Estimates only: a machine-learned model predicted what each named method would give, and no value below is a calculation or measurement. Some random noise has been added.

ML-predicted HSE06 | the 1NN complex of an interstitial Ta atom with interstitial H in AlN (P63mc) | association energy (energy released on pairing, with all species neutral) | about 1.87 eV
The short answer is that the ML-predicted r2SCAN+rVV10 relaxed adhesion energy (work per area to split the interface, minimized over which surface keeps the impurity) for In(101) deposited over H at a dose of 1.3e15 cm^-2 on molybdenum disilicide-type WSi2(001) (remark: this method has passed no lab check, and failed one on pairs that react) is 0.9 J/m2.
Next is an interface holding 0.43 ML of C between Ca(001) and B-ended aluminium diboride-type ZrB2(0001) (remark: this method has passed no lab check, and failed one on pairs that react), where ML-predicted r2SCAN+rVV10 puts the relaxed work of separation (impurity left on the energetically preferred surface) at 3.4 J/m2.
The value we adopt for the ML-predicted HSE06 binding energy of the added interstitial of the N interstitial held at a complex of one vacancy and one Zn on adjoining lattice sites in Si (Fd-3m) (remark: all defects neutral) is 4.5 eV.
According to ML-predicted r2SCAN, the segregation energy (best interface site versus semiconductor bulk, negative values favour pile-up) for Mg on a host lattice site at the interface of Si(001) with an overlayer of Hf (hcp) (remark: an idealized interface) equals -3.4 eV.
Next is substitutional C on the O site directly beside substitutional Hf on the Ge site in quartz-type GeO2, where ML-predicted HSE06 puts the pair stabilization energy (energy saved by combining two neutral defects into a neutral complex) at -0.41 eV.
In this work, the binding energy (separated minus paired, all defects neutral) for one Cr atom in an interstitial position paired with the Re_Si substitutional defect at nearest-neighbour distance in SiGe, ordered as zinc blende (the real alloy is random) at the ML-predicted HSE06 level is 2.5 eV.
